Surrogate-model predictions

According to surrogate r2SCAN+rVV10, Fm-3m Au(111) on P4/nmm LaOBr(001) (remark: this method failed a lab check: work of separation) has a work of separation of 0.36 J/m².
At the surrogate r2SCAN+rVV10 level, a rutile-type RuO2(100)/hexagonal ScB2(0001) junction shows a work of separation of 5.77 J/m².
According to surrogate r2SCAN+rVV10, a face-centered cubic Rh(100)/hexagonal Ru2B3(10-12) junction has a work of separation of 4.89 J/m².
At the surrogate r2SCAN+rVV10 level, Fm-3m Au(110) on Pm-3m RuAl(110) shows a work of separation of 3.29 J/m².
At the surrogate r2SCAN+rVV10 level, a hexagonal NbAu2(10-10)/orthorhombic PtSi(101) junction shows a work of separation of 3.75 J/m².
According to surrogate r2SCAN+rVV10, a hexagonal Co(0001)/cubic C(110) junction (remark: this method failed a lab check: work of separation) has a work of separation of 4.41 J/m².
At the surrogate r2SCAN+rVV10 level, Cd(0001) deposited on Ti-terminated TiB2(0001) (remark: this method has passed no lab check, and failed one on pairs that react) shows a work of separation of 3.21 J/m².
According to surrogate r2SCAN+rVV10, Pm-3m ScAl3(100) on Pm-3m CsAu(110) (remark: this method failed a lab check: work of separation) has a work of separation of 1.34 J/m².